Estimates for ideal, clean interfaces

Task: estimate the ML-estimated r2SCAN+rVV10 result for InS(100) on a tetragonal BaTiO3(100) substrate.
Answer: work of separation 0.71 J/m²

Q: What does ML-estimated r2SCAN+rVV10 give for TaB2(0001) on a BiTi8O7(010) substrate?
A: The work of separation is 3.56 J/m².

Q: What does ML-estimated r2SCAN+rVV10 give for R-3m BaTiF6(11-20) on Cc Cu2SiS3(010)?
A: The work of separation is 0.29 J/m².

Q: What does ML-estimated r2SCAN+rVV10 give for Mo5Si3(110) on a Hf3Te2(001) substrate?
A: The work of separation is 0.97 J/m².

Q: What does ML-estimated r2SCAN+rVV10 give for Mo(110) on a SiSe2(100) substrate (remark: this method failed a lab check: work of separation)?
A: The work of separation is 2.45 J/m².

Task: estimate the ML-estimated r2SCAN+rVV10 result for perovskite CaSnO3(001) on a Bi2MgO6(110) substrate.
Answer: work of separation 1.28 J/m²

Task: estimate the ML-estimated r2SCAN+rVV10 result for Mo3Al2C(100) on a HoRh(110) substrate.
Answer: work of separation 3.41 J/m²

Task: estimate the ML-estimated r2SCAN+rVV10 result for Ti5Si4(101) on a Ca3PN(110) substrate (remark: this method failed a lab check: work of separation).
Answer: work of separation 1.7 J/m²